At the ML-r²SCAN+rVV10 level, an IrTe₂ contact to α-In₂Se₃ monolayer (octahedral In down) shows a work of separation without relaxation of 0.33 J/m2.
At the ML-r²SCAN+rVV10 level, an AuAl₂ (111) contact to SnS₂ monolayer shows a work of separation without relaxation of 3.06 J/m2.
At the ML-r²SCAN+rVV10 level, a Re (10-10) contact to PtS₂ monolayer shows a work of separation without relaxation of 4.49 J/m2.
According to ML-r²SCAN+rVV10, a HfTe₂ contact to h-BN monolayer has a work of separation without relaxation of 0.25 J/m2.
At the ML-r²SCAN+rVV10 level, a PdTe₂ contact to BiOI monolayer shows a work of separation without relaxation of 0.23 J/m2.
According to ML-r²SCAN+rVV10, a Ru (11-20) contact to PtS₂ monolayer has a work of separation without relaxation of 4.72 J/m2.
According to ML-r²SCAN+rVV10, a VS₂ contact to MoSSe monolayer (S side down) has a work of separation without relaxation of 0.34 J/m2.
At the ML-r²SCAN+rVV10 level, monolayer HfS2 on Pt3Sn(111) shows a work of separation without relaxation of 0.82 J/m2.
According to ML-r²SCAN+rVV10, a Zn (10-10) contact to PtS₂ monolayer has a work of separation without relaxation of 0.51 J/m2.
According to ML-r²SCAN+rVV10, a Pd (110) contact to MoS₂ monolayer has a work of separation without relaxation of 1.66 J/m2.
At the ML-r²SCAN+rVV10 level, a NiAl (110) contact to PtTe₂ monolayer shows a work of separation without relaxation of 1.08 J/m2.
At the ML-r²SCAN+rVV10 level, a Cu₃Au (111) contact to WSSe monolayer (Se side down) shows a work of separation without relaxation of 0.65 J/m2.
According to ML-r²SCAN+rVV10, monolayer PdSe2 on VTe2 has a work of separation without relaxation of 0.27 J/m2.
According to ML-r²SCAN+rVV10, a TaN (100) contact to InSe monolayer has a work of separation without relaxation of 2.59 J/m2.
According to ML-r²SCAN+rVV10, a VS₂ contact to α-In₂Se₃ monolayer (tetrahedral In down) has a work of separation without relaxation of 0.25 J/m2.
According to ML-r²SCAN+rVV10, an Ag (110) contact to GeSe monolayer has a work of separation without relaxation of 0.97 J/m2.
According to ML-r²SCAN+rVV10, a Sn (101) contact to ZrSe₃ monolayer has a work of separation without relaxation of 0.73 J/m2.
At the ML-r²SCAN+rVV10 level, a NiTe₂ contact to PtS₂ monolayer shows a work of separation without relaxation of 0.30 J/m2.
According to ML-r²SCAN+rVV10, a RhTe₂ contact to GaTe monolayer has a work of separation without relaxation of 0.28 J/m2.
At the ML-r²SCAN+rVV10 level, monolayer MoTe2 on Tl(0001) shows a work of separation without relaxation of 0.48 J/m2.
According to ML-r²SCAN+rVV10, a Tl (10-10) contact to ZrSe₃ monolayer has a work of separation without relaxation of 0.79 J/m2.
According to ML-r²SCAN+rVV10, monolayer MoSSe (Se side down) on Ti(0001) has a work of separation without relaxation of 1.98 J/m2.
At the ML-r²SCAN+rVV10 level, a Sn (100) contact to α-In₂Se₃ monolayer (tetrahedral In down) shows a work of separation without relaxation of 0.30 J/m2.
According to ML-r²SCAN+rVV10, a NiSi₂ (110) contact to α-In₂Se₃ monolayer (tetrahedral In down) has a work of separation without relaxation of 0.33 J/m2.
According to ML-r²SCAN+rVV10, monolayer h-BN on CoSi2(111) has a work of separation without relaxation of 0.29 J/m2.
According to ML-r²SCAN+rVV10, monolayer SnS2 on Al(100) has a work of separation without relaxation of 7.55 J/m2.
At the ML-r²SCAN+rVV10 level, a Sn (100) contact to BiOI monolayer shows a work of separation without relaxation of 0.30 J/m2.
According to ML-r²SCAN+rVV10, monolayer phosphorene on CoSi2(111) has a work of separation without relaxation of 1.28 J/m2.
According to ML-r²SCAN+rVV10, an Y (10-10) contact to BiOCl monolayer has a work of separation without relaxation of 5.31 J/m2.
According to ML-r²SCAN+rVV10, a HfTe₂ contact to InSe monolayer has a work of separation without relaxation of 0.26 J/m2.
According to ML-r²SCAN+rVV10, a TaC (100) contact to MoSSe monolayer (Se side down) has a work of separation without relaxation of 0.64 J/m2.
At the ML-r²SCAN+rVV10 level, a Cu (110) contact to GaS monolayer shows a work of separation without relaxation of 0.75 J/m2.